formula & space group & functional & remark & estimated band gap [eV] \\
\hline
SbS$_2$F$_6$ & P-1 & ML-HSE06 hybrid DFT & - & 3.12 \\
Zn$_4$B$_6$O$_{12}$S & I-43m & ML-HSE06 hybrid DFT & - & 6.48 \\
CrTiTeO$_8$ & P2$_1$/m & ML-HSE06 hybrid DFT & - & 3.20 \\
C$_{18}$H$_{24}$CuN$_6$O$_6$ & P-1 & ML-HSE06 hybrid DFT & - & 3.79 \\
TiGe$_3$O$_8$ & Cm & ML-evGW0 & - & 5.06 \\
SrLa2Al2ZrO9 & I4/mmm & ML-HSE06 hybrid DFT & - & 4.98 \\
LaScIr$_6$Se$_{12}$ & P-1 & ML-G0W0 with spin-orbit coupling & - & 1.03 \\
Sr$_4$Al$_6$O$_{13}$ & P6$_3$mc & an ML model of an optimally tuned hybrid with spin-orbit coupling & - & 6.47 \\
K$_2$BaErCuB$_2$Se$_{10}$ & P1 & ML-HSE06 hybrid DFT & 4f levels left out & 2.01 \\
Ni$_2$PdPt$_2$ & R-3m & ML-HSE06 hybrid DFT & - & 0.00 \\
Gd2Te2O7 & Fd-3m & ML-HSE06 hybrid DFT & - & 1.78 \\
H$_2$NiRuGe$_2$ & P-4m2 & ML-HSE06 hybrid DFT & - & 0.00 \\
Sb2O5 & P4 & ML-DD-r2SCANH & - & 3.44 \\
Cs$_2$KCeCl$_6$ & Fm-3m & ML-HSE06 hybrid DFT & - & 4.64 \\
Cs$_7$MoW$_2$O$_{13}$ & P-1 & ML-HSE06 hybrid DFT & - & 2.86 \\
CdGeWN$_4$ & C2/c & ML-HSE06 hybrid DFT & - & 2.98 \\
NdCuSb & P6$_3$/mmc & ML-HSE06 hybrid DFT & 4f levels left out & 0.00 \\
Rb$_2$BO$_2$(OH) & Pnma & ML-HSE06 hybrid DFT & - & 5.06 \\
BiAuSc$_2$O$_6$ & C2/m & ML-HSE06 hybrid DFT & - & 2.38 \\
HAs$_3$O$_8$ & P1 & ML-HSE06 hybrid DFT & - & 4.39 \\
Sr$_2$Ga$_3$CuAgPt$_3$ & P4/nmm & ML-HSE06 hybrid DFT & - & 0.00 \\
CdMgSi2P4 & I-4 & ML-GW (G0W0@r2SCAN) & - & 2.35 \\
RbLiTe & P4/nmm & ML-GW (G0W0@r2SCAN) & - & 4.07 \\
NaSr2SiO4F & P21/m & ML-HSE06 hybrid DFT & - & 6.22 \\